Estimated by a model fitted to DFT

rock-salt MgO, Lu_Mg-Y_Mg complex | estimated HSE06 (remark: shallow levels aren't counted) | 0/-1 level relative to the VBM 6.4 eV
3C-SiC, O_C-Ni_i complex | estimated HSE06 (remark: shallow levels aren't counted) | transition level above valence band (+2/+1) 1.56 eV
polar orthorhombic HfO2, Ta on Hf's site next to interstitial Li | surrogate HSE06 (remark: shallow levels aren't counted) | thermodynamic +1/0 level above the valence band 4.84 eV
α-quartz SiO2, single As atom replacing Si directly beside Be at an interstitial site | ML-HSE06 (remark: shallow levels aren't counted) | energy of the +1/-1 transition above the valence band top 6.44 eV
wurtzite GaN (P63mc), Re_Ga substitutional defect as a nearest neighbour of the Fe_i defect | ML-estimated HSE06 (remark: shallow levels aren't counted) | +1/0 thermodynamic level (from VBM) 2.32 eV
alpha-Al2O3 (R-3c), N on O's site next to P on Al's site | surrogate HSE06 (remark: shallow levels aren't counted) | (+2/+1) level measured from the valence band maximum 1 eV
silicon, complex of a Mn_i interstitial and interstitial N | ML-estimated HSE06 (remark: shallow levels aren't counted) | +1/0 thermodynamic level (from VBM) 0.6 eV
HfZrO4 (Pc), C replacing an O atom paired with substitutional Ca on the Zr sublattice, an ordered alloy | ML-HSE06 (remark: shallow levels aren't counted) | transition level above valence band (+2/0) 3.24 eV
bixbyite Y2O3, interstitial F atom and the Sr_Y substitutional defect on neighbouring sites | estimated HSE06 (remark: shallow levels aren't counted) | energy of the 0/-1 transition above the valence band top 1.07 eV
β-Ga2O3, Sb in place of one Ga atom paired with a missing O atom | estimated HSE06 (remark: shallow levels aren't counted) | +4/+2 level relative to the VBM 1.5 eV
2H-MoS$_{2}$ (P6$_{3}$/mmc, hexagonal), Al substituting for Mo paired with vanadium at an interstitial site | ML-estimated HSE (remark: shallow levels aren't counted) | acceptor ionization energy (0/-1) 0.62 eV
w-AlN, nearest-neighbor pair of tin on the aluminum site and substitutional silicon on the aluminum sublattice | ML-HSE06 (remark: shallow levels aren't counted) | transition level above valence band (0/-2) 5.42 eV
zinc-blende SiGe (F-43m), Sn_Ge-Cr_i pair, an ordered alloy | ML-estimated HSE06 (remark: shallow levels aren't counted) | +2/+1 level relative to the VBM 0.11 eV
cubic In2O3, S_O-H_i complex | estimated HSE06 (remark: shallow levels aren't counted) | E(+3/+1) − E_VBM 1.24 eV
β-Si3N4, B_Si substitutional defect in the first coordination shell of one C atom in place of a host Si atom | ML-estimated HSE06 (remark: shallow levels aren't counted) | position of the -1/-2 level above the VBM 4.54 eV
fluorite CaF2, single Y atom replacing Ca next to Sn on the Ca sublattice | estimated HSE06 (remark: shallow levels aren't counted) | location of ε(+1/-1) above the valence band edge 7.82 eV
C (Fd-3m), complex of Pd occupying one C site and the In-on-C substitution at nearest-neighbour separation | surrogate HSE06 (remark: shallow levels aren't counted) | energy of the -2/-3 transition above the valence band top 5.2 eV
wurtzite BeO (P63mc), B replacing a Be atom next to S at an O site | ML-predicted HSE06 (remark: shallow levels aren't counted) | +3/+1 thermodynamic level (from VBM) 0.39 eV
zinc-blende BAs, interstitial H beside a Ga_B substitution | ML-HSE06 (remark: shallow levels aren't counted) | (+1/0) level measured from the valence band maximum 0.82 eV
wurtzite ZnO (P63mc), Re on Zn's site next to Si on Zn's site | surrogate HSE06 (remark: shallow levels aren't counted) | transition level for +5/+4 relative to the VBM 0.55 eV
hexagonal La2O3 (P-3m1), 1NN complex of an extra O atom between lattice sites with substitutional Zn on the La site | ML-estimated HSE06 (remark: shallow levels aren't counted) | transition level above valence band (+1/0) 1.08 eV
alpha-quartz GeO2 (P3121), Cr atom at an interstitial site beside substitutional P on the Ge sublattice | surrogate HSE06 (remark: shallow levels aren't counted) | +1/0 level, VBM-referenced 4.6 eV
monoclinic ZrO2 (P21/c), one W atom in place of a host Zr atom in the first coordination shell of one Nb atom in place of a host Zr atom | estimated HSE06 (remark: shallow levels aren't counted) | +1/0 level relative to the VBM 3.78 eV
rutile SnO2, interstitial Cu atom and the Si_Sn substitutional defect on neighbouring sites | ML-estimated HSE06 (remark: shallow levels aren't counted) | transition level above valence band (+3/+2) 0.23 eV
rutile TiO2, nearest-neighbor pair of a Mn_i interstitial and a H interstitial | ML-predicted HSE06 (remark: shallow levels aren't counted) | transition level above valence band (+5/+4) 1.06 eV